Rough figures, taken from calculations and perturbed at random

Compound; Symmetry; Case; Theory; Remark; Result
theta-Al2O3; C2/m; vacancy of O next to a vacancy of O; approximate hybrid DFT (HSE06); -; transition level above valence band (+2/0) 3 eV
m-ZrO2; -; complex formed by a F interstitial defect and Ge substituting for Zr; approximate hybrid DFT (HSE06); Ge_Zr–F_i can rearrange into a lower defect; transition level above valence band (0/-1) 1.75 eV
4H-SiC; -; complex formed by a Si-on-C antisite and F substituting for C; approximate hybrid DFT (HSE06); -; transition level above valence band (+1/0) 2.86 eV
sinoite (Si2N2O); -; complex formed by a N-on-O antisite and B substituting for Si; approximate hybrid DFT (HSE06); -; transition level above valence band (-1/-2) 3.51 eV
α-quartz SiO2; P3221; complex formed by B substituting for Si and B substituting for Si; approximate hybrid DFT (HSE06); the host may rearrange around B_Si–B_Si(0); transition level above valence band (0/-1) 2.74 eV
monoclinic HfO2; -; complex formed by Zr substituting for Hf and S substituting for O; approximate hybrid DFT (HSE06); -; transition level above valence band (+4/+2) 1.07 eV
HfZrO4; Pc; complex formed by C substituting for O and Al substituting for Hf, ordered alloy; approximate hybrid DFT (HSE06); -; transition level above valence band (+3/0) 3.85 eV
AlN; -; complex formed by S substituting for N and Mg substituting for Al; approximate hybrid DFT (HSE06); -; transition level above valence band (+1/0) 0.13 eV
InGaZnO4; P2/m; complex formed by a F interstitial defect and Li substituting for Zn, ordered alloy; approximate hybrid DFT (HSE06); "Li_Zn–F_i(0) can rearrange into a lower defect; Li_Zn–F_i can rearrange into a lower defect"; transition level above valence band (+1/0) 0.38 eV
cubic BAs; F-43m; complex formed by a B monovacancy and Si substituting for B; approximate hybrid DFT (HSE06); -; transition level above valence band (+1/0) 0.11 eV
CdTe; -; complex formed by a Cd monovacancy and Ag substituting for Cd; approximate hybrid DFT (HSE06); Ag_Cd–v_Cd can rearrange into a lower defect; transition level above valence band (0/-1) 0.14 eV
β-Ga2O3; -; complex formed by Ge substituting for Ga and Cl substituting for O; approximate hybrid DFT (HSE06); -; transition level above valence band (+2/0) 3.58 eV